Surrogate-model predictions

Within surrogate r²SCAN+rVV10, Fm-3m NbN(100) on P21/c As2Se3(010) (remark: this method failed a lab check: work of separation) is found to have an interface separation energy of 0.69 J/m2.

Within surrogate r²SCAN+rVV10, a film of FeRh(110) on Mo3B2(201) is found to have an interface separation energy of 4.71 J/m2.

Within surrogate r²SCAN+rVV10, P63/mmc TiSe(10-10) on Cmcm YSi(111) is found to have an interface separation energy of 1.16 J/m2.

Within surrogate r²SCAN+rVV10, P-3m1 Ag2F(10-10) on Pnma IrSi(011) is found to have an interface separation energy of 2.49 J/m2.

Within surrogate r²SCAN+rVV10, Pbcm PbO(100) on P21/c Sr2B2O5(101) is found to have an interface separation energy of 0.53 J/m2.

Within surrogate r²SCAN+rVV10, Cmcm Zr3AlN(021) on Cmcm CaAg(010) is found to have an interface separation energy of 1.82 J/m2.

a film of Fe3Al(110) on ScAl3(110) was studied in surrogate r²SCAN+rVV10, where its interface separation energy equals 3.36 J/m2.

Within surrogate r²SCAN+rVV10, a film of YPt2(111) on Sc2O2S(0001) (remark: this method failed a lab check: work of separation) is found to have an interface separation energy of 1.17 J/m2.

a film of δ-NbN(100) on SrSn(111) was studied in surrogate r²SCAN+rVV10, where its interface separation energy equals 1.05 J/m2.

a film of ZrTe(10-11) on CuAlS2(110) was studied in surrogate r²SCAN+rVV10 (remark: this method failed a lab check: work of separation), where its interface separation energy equals 1.64 J/m2.

Within surrogate r²SCAN+rVV10, a film of ZrC(100) on BAs(110) (remark: this method failed a lab check: work of separation) is found to have an interface separation energy of 2.13 J/m2.

Within surrogate r²SCAN+rVV10, a film of Na(110) on MoSi2(101) is found to have an interface separation energy of 1.54 J/m2.

Fm-3m Co2FeAl(111) on P4/nmm BaZrN2(001) was studied in surrogate r²SCAN+rVV10 (remark: this method failed a lab check: work of separation), where its interface separation energy equals 1.02 J/m2.

a film of MgO(100) on Pr2O2S(0001) was studied in surrogate r²SCAN+rVV10, where its interface separation energy equals 0.59 J/m2.

Within surrogate r²SCAN+rVV10, a film of InNbO4(110) on CsS(101) is found to have an interface separation energy of 0.77 J/m2.

Within surrogate r²SCAN+rVV10, a film of Ti5Si4(001) on NbP(001) is found to have an interface separation energy of 4.24 J/m2.

a film of Pt(111) on PrAlO3(0001) was studied in surrogate r²SCAN+rVV10 (remark: this method failed a lab check: work of separation), where its interface separation energy equals 1.17 J/m2.

Within surrogate r²SCAN+rVV10, a film of Nb(110) on TiO(201) is found to have an interface separation energy of 2.76 J/m2.

the TiSi-terminated Ti5Si3(10−11)/Re(0001) interface was studied in surrogate r²SCAN+rVV10 (remark: this method has passed no lab check, and failed one on pairs that react), where its work of interfacial separation per unit area equals 3.97 J/m2.

a film of Te2O5(10-1) on RbHoSe2(10-14) was studied in surrogate r²SCAN+rVV10, where its interface separation energy equals 0.93 J/m2.

Amm2 KNbO3(100) on I4/mcm RbN3(112) was studied in surrogate r²SCAN+rVV10, where its interface separation energy equals 0.49 J/m2.

a film of TiH2(101) on LaTe(100) was studied in surrogate r²SCAN+rVV10, where its interface separation energy equals 1.01 J/m2.

the MgTiO3(0001)/K(110) interface was studied in surrogate r²SCAN+rVV10 (remark: this method failed a lab check: a work of adhesion's change between two substrates), where its work of interfacial separation per unit area equals 1.04 J/m2.

a film of Co2MnSi(111) on Na(111) was studied in surrogate r²SCAN+rVV10, where its interface separation energy equals 1.65 J/m2.

Within surrogate r²SCAN+rVV10, the La2O3(0001)/AgMg(110) interface (remark: this method failed a lab check: a work of adhesion's change between two substrates) is found to have a work of interfacial separation per unit area of 1.01 J/m2.

Fm-3m Al(111) on Pm-3m VIr3(111) was studied in surrogate r²SCAN+rVV10, where its interface separation energy equals 5 J/m2.

a film of Nb3Si(100) on HfC(100) was studied in surrogate r²SCAN+rVV10, where its interface separation energy equals 2.84 J/m2.

a film of GeSe(100) on KBr(100) was studied in surrogate r²SCAN+rVV10, where its interface separation energy equals 0.29 J/m2.

a film of TaGe2(10-10) on Zr5Te4(100) was studied in surrogate r²SCAN+rVV10, where its interface separation energy equals 1.31 J/m2.

a film of Y2Si2O7(010) on AgI(110) was studied in surrogate r²SCAN+rVV10, where its interface separation energy equals 0.77 J/m2.

Within surrogate r²SCAN+rVV10, a film of Al(111) on Ni3Ge(100) is found to have an interface separation energy of 5.15 J/m2.

Within surrogate r²SCAN+rVV10, a film of CuAu(101) on Ti3AlC(100) is found to have an interface separation energy of 3.03 J/m2.